Machine-learning estimates for possibly hypothetical materials.

compound  functional  remark  result
Hg0.1875Cd0.8125S/In0.1875Al0.8125As0.5625Sb0.4375 on InP(001)  ML-HSE06 with spin–orbit coupling  this method failed a lab check  CBO (In0.1875Al0.8125As0.5625Sb0.4375 − Hg0.1875Cd0.8125S) 1.18 eV
interface of Ga0.5Al0.5As with Ga0.625Al0.375P (substrate: GaAs(001))  ML-HSE06 with spin–orbit coupling  this method failed a lab check  CBO (Al0.375Ga0.625P − Al0.5Ga0.5As) -0.43 eV
interface of In0.4375Ga0.5625As0.9375Sb0.0625 with AlP0.875As0.125 (substrate: GaP(001))  ML-HSE06 with spin–orbit coupling  this method failed a lab check  CBO (AlAs0.125P0.875 − In0.4375Ga0.5625As0.9375Sb0.0625) -0.03 eV
interface of In0.375Ga0.625As0.3125Sb0.6875 with InSb0.125As0.875 (substrate: InP(001))  ML-HSE06 with spin–orbit coupling  this method failed a lab check  CBO (InAs0.875Sb0.125 − In0.375Ga0.625As0.3125Sb0.6875) -0.59 eV
In0.25Ga0.75Sb/In0.5Ga0.5As on In0.25Ga0.75As(001)  ML-HSE06 with spin–orbit coupling  this method failed a lab check  CBO (In0.5Ga0.5As − In0.25Ga0.75Sb) -0.53 eV
interface of Si0.25Ge0.65625Sn0.09375 with Ge0.6875Si0.3125 (substrate: Si0.5Ge0.5(001))  ML-HSE06 with spin–orbit coupling  this method failed a lab check  CBO (Si0.3125Ge0.6875 − Si0.25Ge0.65625Sn0.09375) 0.01 eV
Ge/Si0.5625Ge0.4375 on GaAs(001)  ML-HSE06 with spin–orbit coupling  this method failed a lab check  CBO (Si0.5625Ge0.4375 − Ge) -0.33 eV
interface of Sn0.03125Si0.96875 with Si0.09375Ge0.84375Sn0.0625 (substrate: Ge(110))  ML-HSE06 with spin–orbit coupling  this method failed a lab check  CBO (Si0.09375Ge0.84375Sn0.0625 − Si0.96875Sn0.03125) 0.37 eV